At the ML-r2SCAN level, amorphous Mg83P12Cr5 (remark: a learned potential made the glass) shows a formation energy of -0.1 eV per atom.
According to ML-r2SCAN, amorphous Co63Si18B11Ta8 (remark: a learned potential made the glass) has a formation energy of -0.1 eV per atom.
At the ML-r²SCAN+rVV10 level, amorphous Hf34Y27Al20Ti19 oxide (remark: a learned potential made the glass) shows a formation energy of -3.6 eV per atom.
At the ML-r²SCAN+rVV10 level, glassy Nb12B23C65 (at.%, 2.917 g/cc) (remark: a learned potential made the glass) shows a formation energy of 0.4 eV per atom.
At the ML-r²SCAN+rVV10 level, glassy Ba15Se21S64 (at.%) (remark: a learned potential made the glass) shows a formation energy of -0.4 eV per atom.
According to ML-r²SCAN+rVV10, amorphous Ga15S51Ge34 (remark: a learned potential made the glass) has a formation energy of -0.3 eV per atom.
According to ML-r²SCAN+rVV10, glassy Ge3Si10Te38Se49 (at.%) (remark: a learned potential made the glass) has a formation energy of -0.1 eV per atom.
According to ML-r²SCAN+rVV10, amorphous Ta69Si27W4 oxide (remark: a learned potential made the glass) has a formation energy of -3.0 eV per atom.
According to ML-r²SCAN+rVV10, glassy HfO2–MgO–SiO2–In2O3 (69.8 mol% HfO2, 14.6 mol% MgO, 11.5 mol% SiO2, 4.2 mol% In2O3) (remark: a learned potential made the glass) has a formation energy of -3.4 eV per atom.
At the ML-r²SCAN+rVV10 level, amorphous Si57Y43 oxide (remark: a learned potential made the glass) shows a formation energy of -3.4 eV per atom.
According to ML-r²SCAN+rVV10, amorphous Ge27Se38Te35 (remark: a learned potential made the glass) has a formation energy of -0.1 eV per atom.
According to ML-r²SCAN+rVV10, glassy Al55N37O8 (at.%, 2.717 g/cc) (remark: a learned potential made the glass) has a formation energy of -1.7 eV per atom.
According to ML-r2SCAN, non-crystalline Co46Fe35B19 (at.%) (remark: a learned potential made the glass) has a formation energy of 0.0 eV per atom.
At the ML-r²SCAN+rVV10 level, amorphous Si79Al11Mo10 oxide (remark: a learned potential made the glass) shows a formation energy of -2.9 eV per atom.
At the ML-r²SCAN+rVV10 level, glassy Ta2O5–SiO2 (46 mol% Ta2O5, 54 mol% SiO2) (remark: a learned potential made the glass) shows a formation energy of -3.0 eV per atom.
According to ML-r²SCAN+rVV10, glassy HfO2–SiO2–ZrO2–Y2O3 (45.4 mol% HfO2, 29.9 mol% SiO2, 21.6 mol% ZrO2, 3.1 mol% Y2O3) (remark: a learned potential made the glass) has a formation energy of -3.5 eV per atom.